Approximate values: calculated results with some random noise added.

Approximate DFT-HSE06 predicts the charge-state transition level (-2/-1) under the CBM for the vacancy-niobium pair (V_S–Nb_Mo) in molybdenite (MoS2) (P6_3/mmc) to be 0.3 eV.
Q: What is the approximate r2SCAN+rVV10 with HSE06 band edges valence-band edge of the bottom layer above that of the top layer for PtSe2 on Bi2Te2Se (remark: this method failed a lab check: barrier for holes)? A: 0.6 eV.
The Gibbs energy of GB segregation obtained with approximate DFT-r2SCAN for Cr in Al at 850 K is about -0.28 eV.
The charge-state transition level (-1/0) referenced to the VBM for the zirconium-tantalum pair (Zr_Hf–Ta_Hf) in ferroelectric orthorhombic HfO2, according to approximate PBE0, is about 5.29 eV.
Question: For a vacancy of Al next to interstitial H in alpha-Al2O3 (R-3c) (remark: v_Al can rearrange into a lower defect), what is the pairing energy (V_Al^{-1} + H_i^{+1} → (V_Al–H_i)^{0}, energy cost of separating the pair) in approximate DFT-r2SCAN? Answer: about 1.93 eV.
Density functional theory with approximate r2SCAN with HSE06 band edges puts the φBp for W3Nb on amorphous Al2O3 (remark: a learned potential made the glass; doubtful) at 4.40 eV.
As for a Σ5(310) boundary in tungsten with Si occupying interstice 1 and C occupying interstice 3, the segregation energy per defect with approximate DFT-r2SCAN comes out at about -1.82 eV.
In the case of vacancy-mediated tantalum diffusion on the titanium sublattice in hcp Ti, the diffusion activation energy Q from approximate DFT-r2SCAN is 3.2 eV.
With approximate DFT-HSE06, the charge-state transition level (0/+2) under the CBM for the phosphorus-arsenic pair (P_C–As_C) in cubic diamond (C) (remark: As_C–P_C(0) has rearranged away from the named sites; the host may rearrange around As_C–P_C(0)) is 2.3 eV.
We report the approximate DFT-r2SCAN migration barrier in the (1 0 0) plane for Co migration by the interstitial mechanism in ZrO2 (P21/c, monoclinic, charge +3, unpaired electrons: 2) (remark: If the spin changes on the way, to 4 unpaired electrons, the barrier in r2SCAN could be as low as 2.93 eV) as about 3.3 eV.
In the approximate DFT-HSE06 description of the titanium-strontium pair (Ti_Hf–Sr_Hf) in ferroelectric orthorhombic HfO2 (remark: the host may rearrange around Sr_Hf–Ti_Hf(0)), the charge-state transition level (-2/0) under the CBM is 4.73 eV.
What does approximate DFT-r2SCAN give for the diffusion activation energy Q of vacancy-mediated aluminum diffusion on the titanium sublattice in hcp Ti? 3.07 eV.
